Crystal & Symmetry & Functional & Remark & Result \\
\hline
tetragonal La2Sc2B2CN & P4/mmm & ML-r²SCAN & - & G 66 GPa \\
In0.1875Al0.8125Sb–In0.5Al0.375Ga0.125As heterointerface on GaP(001) & - & ML-HSE06 + spin-orbit coupling & this method failed a lab check & band offset CBM(In0.5Al0.375Ga0.125As) − CBM(In0.1875Al0.8125Sb) 0.30 eV \\
Be3Pt on amorphous ZrO2 & - & ML-r²SCAN & a learned potential made the glass & work of separation with slabs frozen at the interface geometry 3.50 J/m2 \\
monoclinic Sc2Pd5Bi3 & C2/c & ML-r²SCAN+rVV10 & - & ωp 2.70 eV \\